Output of a DFT surrogate for known or invented materials (not simulated directly).

Task: estimate the ML-r2SCAN+rVV10 with HSE06 band edges result for a Fm-3m RbF(100)/F-43m CdSe(110) junction.
Answer: valence offset (film less substrate) -3.10 eV

Task: estimate the ML-r2SCAN+rVV10 with HSE06 band edges result for a P-4m2 AlGaAs2(100) [zincblende (110)]/P-4m2 HgCdTe2(100) [zincblende (110)] junction.
Answer: valence offset (film less substrate) -0.05 eV

Q: What does ML-r2SCAN+rVV10 with HSE06 band edges give for a P63/mmc WS2(0001)/P63/mmc InSe(0001) junction?
A: The valence offset (film less substrate) is 0.23 eV.

Q: What does ML-r2SCAN+rVV10 with HSE06 band edges give for a P-3m1 CaMg2N2(0001)/I4/m Ba2CaWO6(001) junction?
A: The valence offset (film less substrate) is 2.58 eV.

Task: estimate the ML-r2SCAN+rVV10 with HSE06 band edges result for a P-4m2 InGaP2(112) [zincblende (110)]/I-42d CuInSe2(110) junction.
Answer: valence offset (film less substrate) -0.10 eV

Task: estimate the ML-r2SCAN+rVV10 with HSE06 band edges result for a R3m KNO3(11-20)/P63/mmc BaAgSb(0001) junction.
Answer: valence offset (film less substrate) -5.03 eV

Q: What does ML-r2SCAN+rVV10 with HSE06 band edges give for a P-3m1 SnSe2(0001)/P-3m1 CaMg2Bi2(01-11) junction, coincidence cell 2?
A: The valence offset (film less substrate) is -1.54 eV.

Q: What does ML-r2SCAN+rVV10 with HSE06 band edges give for R-3m LiCoO2(10-14) on F-43m ZnTe(100), fit 3?
A: The valence offset (film less substrate) is -2.02 eV.

Task: estimate the ML-r2SCAN+rVV10 with HSE06 band edges result for a R-3m NaErS2(10-14)/I-4 ZnIn2Se4(100) junction (remark: 4f levels left out).
Answer: valence offset (film less substrate) 0.80 eV

Q: What does ML-r2SCAN+rVV10 with HSE06 band edges give for a Pm-3m SrZrO3(100)/F-43m InSb(100) junction?
A: The valence offset (film less substrate) is -2.98 eV.

Task: estimate the ML-r2SCAN+rVV10 with HSE06 band edges result for a P-3m1 MgBr2(0001)/P21/m ZrSe3(001) junction.
Answer: valence offset (film less substrate) -2.15 eV

Task: estimate the ML-r2SCAN+rVV10 with HSE06 band edges result for Fm-3m LiF(100) on I41/amd ZrSiO4(100).
Answer: valence offset (film less substrate) -1.80 eV